ML estimates for materials that may not exist:

MoTiNb2O10 (space group No. 70) by ML-r2SCAN -> θD (from mean phonon frequency) 737 K
NaFeCu5Ni2O10 (space group No. 1) by ML-r²SCAN+U -> 13 component of the elastic stiffness tensor in Voigt notation 111 GPa
tetragonal CaO2(001)/TiO2(101) (I41/amd) by ML-r²SCAN+rVV10 -> interface dipole (ID) -0.66 eV
Hf2Ni3AgGe2 (space group No. 8) by ML-r2SCAN -> ε2^inter(2 eV) 19.5
RaBe3O4 (space group No. 190), evaluated at temperature T = 300 K by ML-r2SCAN -> volumetric specific heat at constant volume 2.33 MJ/(m³ K)
Ga22H34CoN2O20Zn (space group No. 2) by ML-r²SCAN+U+rVV10 shifted to the HSE06 gap -> photon energy at which the direct absorption coefficient reaches 10 μm⁻¹ 5.57 eV
ErAl3C3 (space group No. 160) by ML-HSE06 (remark: 4f levels left out) -> estimated Eg^SOC 0.78 eV
LaCa2Pd6Pt3 (space group No. 166) by ML-r2SCAN -> lowest plasmon excitation energy 9.3 eV
Cd3SrPa2O9 (space group No. 164) by ML-HSE06 -> estimated Eg^SOC 3.87 eV
C14H4N2O8Sn2 (space group No. 15) by ML-r²SCAN with spin–orbit coupling -> conduction-band spin-splitting constant α 0.0000 eV Å
RbAgCdBr4 (space group No. 82) by ML-r²SCAN+U+rVV10 -> hole effective mass along the c axis 3.8 m_e
ordered Ba0.5Sr0.5Sc2CuO5 (space group No. 26) by ML-r²SCAN shifted to the HSE06 gap -> V-number 29.1
Gd6Bi2WO15 (space group No. 59) by ML-r2SCAN -> energetic preference for ferromagnetism over the lowest-lying alternative ordering -2 meV per magnetic atom
Y20Zn6Si2Rh (space group No. 42) by ML-r2SCAN -> total magnetic moment per atom 0.024 μB/atom
Sr9Ca3Sc4O18 (space group P1) by ML-r2SCAN -> 13 component of the elastic stiffness tensor in Voigt notation 62 GPa
Y4Sn2AsTe (space group No. 59) by ML-r²SCAN+rVV10 -> bulk modulus B 67 GPa
BaBi2B4O10 (space group P21/c), (10-2) surface by ML-r2SCAN -> estimated surface band gap 3.59 eV
AgIn2SbS2 (space group No. 119), (1110) surface plane, from the bulk band edges by ML-HSE06 -> EA 4.83 eV
ScMgPt2 (space group Cmmm) by ML-r2SCAN -> Fermi velocity vF (rms) 8.9 ×10⁵ m/s
Li4MgSiO6 (space group C2) by ML-r2SCAN -> r2SCAN band gap before spin-orbit correction 3.84 eV
Na2Bi2O2SeS (space group P4mm) by ML-r²SCAN with spin–orbit coupling -> r2SCAN gap with SOC 0.97 eV
Sr18Ni3Sb2Mo2Pd3 (space group Pc) by ML-r²SCAN+rVV10 -> −ε′/ε″ (633 nm) 0.13
AcMg2In (space group No. 225) by ML-r2SCAN -> lowest plasmon excitation energy 10.9 eV
BaCaZrPbN4 (space group No. 122) by ML-r2SCAN -> energy distance from the lowest conduction band to the next 0.85 eV
Pb2Fe2O5 (space group P21/c) by ML-r²SCAN shifted to the HSE06 gap -> photon energy at which the direct absorption coefficient reaches 1 μm⁻¹ 3.41 eV
Co2SmReO6 (space group No. 225) by ML-r2SCAN -> 44 component of the elastic stiffness tensor in Voigt notation 69.7 GPa
Nb15Ag3Ge2W9Au3 (space group No. 71) by ML-r2SCAN -> real permittivity ε′ at 633 nm 0.8
LiCuZnSnTe4 (space group I-4), Ni on Li's site, in the growth that favours it most by ML-r²SCAN+rVV10 with HSE06 band edges (remark: further charges may be stable) -> E_form at the VBM (q = 0) 0.71 eV
Ba2NpCoAs2WO13 (space group No. 14) by ML-r²SCAN+U -> splitting between the top valence band and the next same-spin band 0.001 eV
bcc Na(110)/tetragonal ZnP2(001) by ML-r²SCAN+rVV10 -> shortest interatomic distance across the interface 2.80 Å
Ti3NbSiPt3 (space group No. 127) by ML-r2SCAN -> perceptual lightness L* 80.3
ScTiNbPbO8 (space group P-4m2) by ML-r²SCAN with spin–orbit coupling -> spin-splitting energy ΔE (VB) 0.00 meV